Approximate values from a learned model (not first-principles results)

- Ga0.5La0.5O1.29N0.14 gate dielectric on GaN: ML-r2SCAN with hybrid band edges (remark: a learned potential made the glass; this method failed a lab check) ΔEc (Ga0.5La0.5O1.29N0.14 relative to GaN) 1.27 eV